R-3m MgCN2(01-12) grown on P-3m1 SnS2(0001) by ML-r²SCAN+rVV10 with HSE06 band edges => barrier height for holes going from MgCN2 to SnS2 1.15 eV
P63/mmc BN(0001) grown on Pn-3m Cu2O(111), coincidence cell 2 by ML-r²SCAN+rVV10 with HSE06 band edges => barrier height for holes going from BN to Cu2O -1.92 eV
R-3m GeSb2Te4(0001) grown on R3m InSe(0001) by ML-r²SCAN+rVV10 with HSE06 band edges => barrier height for holes going from GeSb2Te4 to InSe 0.96 eV
Fm-3m NaCl(100) grown on P-3m1 CaCd2Sb2(10-11) by ML-r²SCAN+rVV10 with HSE06 band edges => barrier height for holes going from NaCl to CaCd2Sb2 -4.54 eV
F-43m ZnSe(100) on Fm-3m SrTe(100) by ML-r²SCAN+rVV10 with HSE06 band edges => barrier height for holes going from ZnSe to SrTe -0.20 eV
Fm-3m Na2O(110) grown on Fd-3m La2Hf2O7(110) by ML-r²SCAN+rVV10 with HSE06 band edges => barrier height for holes going from Na2O to La2Hf2O7 0.82 eV
Pnma BiCuS2(001) grown on I4/mmm Ba2ZrO4(001) by ML-r²SCAN+rVV10 with HSE06 band edges => barrier height for holes going from BiCuS2 to Ba2ZrO4 0.49 eV
Pnma Ca3AsN(001) grown on P63mc CdSe(10-10) by ML-r²SCAN+rVV10 with HSE06 band edges => barrier height for holes going from Ca3AsN to CdSe 1.47 eV
P42/mmc PtS(112) grown on R3m KNO3(11-20) by ML-r²SCAN+rVV10 with HSE06 band edges => barrier height for holes going from PtS to KNO3 3.43 eV
Ima2 Sr2In2O5(100) grown on Fm-3m NaBr(100) by ML-r²SCAN+rVV10 with HSE06 band edges => barrier height for holes going from Sr2In2O5 to NaBr 2.35 eV
P4/nmm LaCuOS(001) on C2/m Ga2O3(100), fit 2 by ML-r²SCAN+rVV10 with HSE06 band edges => barrier height for holes going from LaCuOS to Ga2O3 3.22 eV
Fm-3m NaH(100) grown on P-3m1 AgScSe2(10-14) by ML-r²SCAN+rVV10 with HSE06 band edges => barrier height for holes going from NaH to AgScSe2 -1.84 eV
Fm-3m YN(100) grown on Fm-3m Mg2Sn(110), coincidence cell 2 by ML-r²SCAN+rVV10 with HSE06 band edges => barrier height for holes going from YN to Mg2Sn -1.30 eV
P63/mmc WSe2(0001) on P42/mnm SnO2(100) by ML-r²SCAN+rVV10 with HSE06 band edges => barrier height for holes going from WSe2 to SnO2 3.26 eV
P21/c Ba2Bi2O5(100) grown on F-43m AlAs(110) by ML-r²SCAN+rVV10 with HSE06 band edges => barrier height for holes going from Ba2Bi2O5 to AlAs -1.32 eV
P42/mnm SnO2(100) grown on P-4m2 InGaP2(112) [zincblende (110)] by ML-r²SCAN+rVV10 with HSE06 band edges => barrier height for holes going from SnO2 to InGaP2 -2.79 eV